Estimated by a model fitted to DFT

| compound | system | method | pairing energy (> 0 is attractive) for (Be(Al)-F(O))^{2-} from Be(Al)^{-} + F(O)^{-} [eV] |
|---|---|---|---|
| α-Al2O3 | fluorine–beryllium complex (F(O)–Be(Al)) | ML-predicted HSE06 | 0.14 |